ordered PbZr0.25Ti0.75O3 in I4mm, Al_Zr defect by ML-HSE06 (remark: further charges may be stable) => trap depth Ec − Et (0/1−) 3.0 eV
Ge2K4Li8O13V2 in P-3m1 by ML-r2SCAN + SOC => valence-band spin splitting 0.0 meV
Li4WO5 in I4 by ML-r2SCAN => averaged LO-phonon energy ELO 79 meV
Ba3Cr2O6 in I4/mmm by ML-r2SCAN+U => maximum sphere-projected spin moment 2.5 μB
CSi in P3m1, Sb_Si defect by ML-r2SCAN with HSE06 band edges (remark: further charges may be stable) => trap depth Ec − Et (1+/0) 0.0 eV
AgBr5HgRb2 in Cmc21 by ML-r2SCAN+rVV10 => average volume per atom 32 Å3/atom
Al11LaPd in C2/m by ML-r2SCAN => second-order elastic constant C66 45 GPa
CuSbTb in P63/mmc by ML-r2SCAN => −ε′/ε″ (633 nm) 0.0
Bi6OsPtRh4Ta3Y3 in Pmm2 by ML-r2SCAN => cohesive energy of the solid 5.3 eV/atom
Br2O9Ru2Sr5 in P63/mmc by ML-r2SCAN => in-plane (ab) hole effective mass 8 m_e
Ca3N2Ni2Zr3 in P-6m2 by ML-r2SCAN => lowest unscreened intraband plasma energy over electric-field directions 1.4 eV
Sc2Si4Sr in Immm by ML-r2SCAN => Im ε_inter at ħω = 1.5 eV 15
BiClFe2O4 in P32, (10-12) facet, from the bulk band edges by ML-HSE06 => conduction band minimum below the vacuum level 4.0 eV
IrBiS in Pca21 by ML-r2SCAN => αe 12 Å³ per formula unit
Al12Au24NiZn in Imm2 by ML-r2SCAN => smallest principal plasma frequency 4.1 eV
Bi2Sc2Si3Te10 in C2/c, neutral V_Sc defect, in the scandium-rich limit by ML-r2SCAN+rVV10 => ΔEf without atomic relaxation 5 eV